{"formula": "orthorhombic Y3Ni3Si", "sg": "Cmcm, no. 63", "xc": "ML-DFT (r2SCAN)", "spin polarization of the current [%]": 8}
{"formula": "tetragonal MgCo4Si", "sg": "P4/mmm, no. 123", "xc": "ML-DFT (r2SCAN)", "spin polarization of the current [%]": 67}
{"formula": "tetragonal Co7Si4Ni14Ge3Au2", "sg": "I4/mmm, no. 139", "xc": "ML-DFT (r2SCAN)", "spin polarization of the current [%]": 51}
{"formula": "tetragonal Ru4CuLi5", "sg": "P4/mmm, no. 123", "xc": "ML-DFT (r2SCAN)", "spin polarization of the current [%]": 3}
{"formula": "Mg3YRu8", "sg": "R3m", "xc": "ML-DFT (r2SCAN)", "spin polarization of the current [%]": -1}
{"formula": "hexagonal Ni6RhSi", "sg": "P-6m2, no. 187", "xc": "ML-DFT (r2SCAN)", "spin polarization of the current [%]": 45}
{"formula": "monoclinic Y6CoO5", "sg": "C2/m, no. 12", "xc": "ML-DFT (r2SCAN)", "spin polarization of the current [%]": -43}
{"formula": "trigonal Ca7Ga5Fe28Mo8Ru6", "sg": "P-3m1, no. 164", "xc": "ML-DFT (r2SCAN)", "spin polarization of the current [%]": 22}
{"formula": "monoclinic Fe4ZnPd", "sg": "C2/m, no. 12", "xc": "ML-DFT (r2SCAN)", "spin polarization of the current [%]": 70}
{"formula": "orthorhombic Y2CoZn", "sg": "Amm2, no. 38", "xc": "ML-DFT (r2SCAN)", "spin polarization of the current [%]": 23}
{"formula": "monoclinic CeSnOSe2", "sg": "P2_1/m, no. 11", "xc": "ML-DFT (r2SCAN)", "spin polarization of the current [%]": -12}
{"formula": "orthorhombic Te3Rh3Ir2", "sg": "Immm, no. 71", "xc": "ML-DFT (r2SCAN)", "spin polarization of the current [%]": 16}
{"formula": "cubic SiCoNiZn", "sg": "F-43m, no. 216", "xc": "ML-DFT (r2SCAN)", "spin polarization of the current [%]": 73}
{"formula": "Nb3V3Pd2", "sg": "Pmm2", "xc": "ML-DFT (r2SCAN)", "spin polarization of the current [%]": -9}
{"formula": "monoclinic LiPtIr", "sg": "P2_1/m, no. 11", "xc": "ML-DFT (r2SCAN)", "spin polarization of the current [%]": 6}
{"formula": "trigonal La11Cu9Ir2", "sg": "P31c, no. 159", "xc": "ML-DFT (r2SCAN)", "spin polarization of the current [%]": -4}
{"formula": "tetragonal Sc12GaCu3", "sg": "P4/mmm, no. 123", "xc": "ML-DFT (r2SCAN)", "spin polarization of the current [%]": 3}
{"formula": "tetragonal Ni2CuZn2Ga", "sg": "P4/mmm, no. 123", "xc": "ML-DFT (r2SCAN)", "spin polarization of the current [%]": 25}
{"formula": "tetragonal Sc33Te4Ir9Pt2", "sg": "P4_2/mnm, no. 136", "xc": "ML-DFT (r2SCAN)", "spin polarization of the current [%]": 2}
{"formula": "cubic FeNi4Au", "sg": "F-43m, no. 216", "xc": "ML-DFT (r2SCAN)", "spin polarization of the current [%]": 63}
{"formula": "rhombohedral Sr2Ti4IrRu6", "sg": "R-3m, no. 166", "xc": "ML-DFT (r2SCAN)", "spin polarization of the current [%]": 3}
{"formula": "hexagonal La3MoTe", "sg": "P6_3/m, no. 176", "xc": "ML-r2SCAN+rVV10", "spin polarization of the current [%]": 3}
{"formula": "tetragonal MnHf4N5", "sg": "I4/m, no. 87", "xc": "ML-DFT (r2SCAN)", "spin polarization of the current [%]": -14}
{"formula": "tetragonal Al2Zn16Ir18Pt3Rh3", "sg": "P4/mmm, no. 123", "xc": "ML-DFT (r2SCAN)", "spin polarization of the current [%]": 10}